Estimated by a model fitted to DFT

According to surrogate HSE, the $\mathrm{P_{Hf}}$–$\mathrm{Sc_{Hf}}$ complex in monoclinic hafnium dioxide (remark: shallow levels aren't counted) has a transition level (0/2-) above E$_{v}$ of 4.25 eV.